{"formula": "largely disordered WV on top of Al₂O₃", "xc": "ML-DFT-r2SCAN", "remark": "a learned potential made the glass", "unrelaxed work of separation [J/m²]": 3.21}
{"formula": "Aea2 Si2CN4(100) on Fm-3m Li2S(110)", "xc": "ML-r²SCAN+rVV10 with HSE06 band edges", "valence offset (film less substrate) [eV]": -0.70}
{"formula": "crystalline NbC on amorphous HfO2 with 2 O/nm² between them", "xc": "ML-DFT-r2SCAN", "remark": "a learned potential made the glass", "unrelaxed work of separation [J/m²]": 3.19}
{"formula": "yttrium iron ruthenium germanide YFeRuGe₂", "sg": "I4̄m2, No. 119", "xc": "ML-DFT-r2SCAN", "plasma frequency [eV]": 2.51}
{"formula": "rhombohedral MoS₂(0001) on Cs₂PbCl₆(110)", "xc": "ML-r²SCAN+rVV10", "remark": "this method failed a lab check", "work of separation [J/m²]": 0.18}
{"formula": "lithium zinc tin sulfide Li₂ZnSnS₄", "sg": "P4mm, No. 99", "xc": "ML-DFT-r2SCAN", "mean linear thermal expansion at 300 K [ppm/K]": 12.7}
{"formula": "CdP4", "sg": "P21/c", "case": "C on P's site", "xc": "ML-r²SCAN with HSE06 band edges", "remark": "further charges may be stable", "transition level above valence band (0/-1) [eV]": 0.03}
{"formula": "amorphous Sn9Si6S85", "xc": "ML-r²SCAN+rVV10", "remark": "a learned potential made the glass", "formation energy [eV/atom]": -0.14}
{"formula": "Nb₂Se₃ in contact with AlGaAs₂(001)", "xc": "ML-DFT-r2SCAN", "interface energy [J/m²]": 0.81}
{"formula": "SrCdO2", "sg": "P63/m", "case": "(10-11) surface, from the bulk band edges", "xc": "ML-DFT-r2SCAN", "ionization energy [eV]": 4.47}
{"formula": "strontium germanide Sr₃Ge₅", "sg": "P6̄2m, No. 189", "xc": "ML-DFT-r2SCAN", "plasma frequency [eV]": 2.59}
{"formula": "rubidium silver vanadium sulfide Rb₂AgVS₄", "sg": "Fddd, No. 70", "xc": "ML-r²SCAN+rVV10", "hole mass [m_e]": 1.63}
{"formula": "potassium sodium rhenium oxide K₃Na₂ReO₆", "sg": "C2/m, No. 12", "case": "(101̄) facet", "xc": "ML-DFT-r2SCAN", "surface energy [J/m2]": 0.49}
{"formula": "interface between Pt(111) and SrF₂(111)", "xc": "ML-r²SCAN+rVV10 with HSE06 band edges", "electron barrier [eV]": 4.73}
{"formula": "intermetallic TaBe", "sg": "Cmcm, No. 63", "case": "(021) facet", "xc": "ML-DFT-r2SCAN", "surface energy [J/m2]": 3.13}
{"formula": "cesium technetium iridium fluoride Cs₃TcIrF₁₂", "sg": "C2/c, No. 15", "xc": "ML-DFT-r2SCAN", "hole mass [m_e]": 38}